Approximate values: calculated results with some random noise added.

Approximate r2SCAN | crystalline Lu on amorphous ZrO2 (remark: a learned potential made the glass) | unrelaxed work of separation | 5.9 J m-2
The association energy (neutral defects, positive = bound) obtained with approximate HSE06 for Zr at the In position neighboring F at the O position in bixbyite indium oxide is about -0.61 eV.
According to approximate r2SCAN+rVV10 with HSE06 band edges, the barrier height for holes going from WTe2 to BiTeCl for monolayer BiTeCl stacked on monolayer WTe2 (remark: unreliable, as it has next to no gap; this method failed a lab check: barrier for holes) equals 1.86 eV.
This section concerns a P vacancy neighboring Si at the In position in zinc-blende indium phosphide (F-43m), whose association energy (Si_In (q = +1) + V_P (q = +1) -> (Si_In-V_P) (q = +2), positive = bound) in approximate r2SCAN is -0.94 eV.
